We used a machine-learned model to estimate what the named method would give for every value below; these are not calculations or measurements. Some random noise has been added.

ML-predicted HSE06 | Mo on C's site next to Zn on C's site in C (Fd-3m) | binding energy (positive if they attract) (between neutral defects) | about 1.8 eV
For a system consisting of molybdenum ditelluride monolayer in which a vacancy left by a missing Te atom has captured an adsorbed Na atom, the ML-predicted HSE06 defect binding energy (pair and separate parts all uncharged, positive means bound) is 1.36 eV.
Using ML-predicted HSE06, we find that the interstitial detachment energy (cost of moving the added interstitial far from the cluster, all species neutral) for α-Ge containing the Co interstitial attached to a cluster of three Be substituted next to a vacancy is 1.98 eV.
The entry for the ruthenium (0001)/lithium tantalate (101̄0) boundary decorated with O at 7.1 atoms per nm² (remark: not checked against measurements) records the ML-predicted r²SCAN relaxed interfacial work of separation as 0.3 J m⁻².
At the ML-predicted r²SCAN level, the segregation energy (energy change on moving the dopant from inside the semiconductor to its most stable interface site) for one S atom in place of a host Si atom where Sr₅Ge₃ (relaxed from COD 8101451) meets SiGe (001) (remark: an idealized interface) is -1.58 eV.
The segregation energy (dopant energy at the best interface site minus that inside the semiconductor) for a single Sb atom replacing Si at the plane of contact between calcium and silicon (111) (remark: an idealized interface), according to ML-predicted r²SCAN, is about -0.9 eV.
Estimated work of separation (relaxed separated slabs minus the joined interface, per unit area, with the impurity on its preferred side) for antimony (0001) on strontium fluoride (111) with Si at 5.4 atoms per nm² trapped beneath the film (remark: not checked against measurements) (ML-predicted r²SCAN): 0.2 J m⁻².
The entry for a H$_{\mathrm{i}}$-P$_{\mathrm{Zn}}$ pair in Se1 Zn1 records the ML-predicted HSE06 binding energy of the complex for neutral defects (positive means attraction) as 2.75 eV.
